# A fitted model's guesses for real and hypothetical materials

ML-r2SCAN+rVV10 run on triclinic O17H16N2Te [P-1] finished: predicted band gap = 4.0 eV
ML-r2SCAN run on tetragonal ordered LaIn0.8Al0.2 [P4/mmm] finished: predicted band gap = 0.0 eV
ML-r2SCAN run on orthorhombic Cu2Zn3O4 [Pmc21] finished: predicted band gap = 0.0 eV
ML-r2SCAN+rVV10 run on trigonal Zr5Ti5FeCo [P-3m1] finished: predicted band gap = 0.0 eV
ML-r2SCAN run on Li3InBiRh2 [Cm] finished: predicted band gap = 0.0 eV
ML-r2SCAN run on orthorhombic NiCa3In [Cmcm] finished: predicted band gap = 0.0 eV
ML-r2SCAN run on cubic Sc3CBi [Pm-3m] finished: predicted band gap = 0.0 eV
ML-r2SCAN run on tetragonal BaPrZn2 [P4/mmm] (remark: 4f levels left out) finished: predicted band gap = 0.0 eV